Estimates, from a fitted model

K3SmI6 exhibits an ML-estimated melting temperature T_m of 850 kelvin.

Update: TiN2 ML-estimated melting temperature is 2258 K.